Rough figures, taken from calculations and perturbed at random.

If approximate r²SCAN is used for the Ga–vacancy pair moving on the Zn sublattice in zinc selenide ZnSe (-1 charge state), the resulting migration barrier for 3D percolation is about 1.52 eV.
Going by approximate r²SCAN, the migration energy (E_m) parallel to [0 0 1] for Al interstitial migration in polar orthorhombic HfO₂ (Pca2₁, +1 charge state) should be 2.07 eV.
For Ag interstitial migration in bulk 2H-WS₂ (P6₃/mmc, +1 charge state), we find the approximate r²SCAN migration barrier in the (0 0 1) plane to be 1.0 eV.
Q: What is the approximate HSE06 migration barrier for 3D percolation for Ca interstitial migration in zinc selenide ZnSe (+2 charge state)? A: 1.00 eV.
For Ni migration by the interstitial mechanism in GaP (F-43m, zinc-blende, charge 0), the migration barrier for 3D percolation at the approximate r²SCAN level of theory is about 0.49 eV.
Result for K interstitial migration in monoclinic HfO₂ (P2₁/c, +1 charge state), approximate r²SCAN level, migration energy (E_m) parallel to [0 1 0]: 1.45 eV.
